Estimated by a model fitted to DFT

Crystal  Functional  Work per unit area to separate the interface into two free surfaces [J m⁻²]
Fm-3m ThGe(100) on Cmcm LaRh(001)  surrogate r2SCAN+rVV10  2.06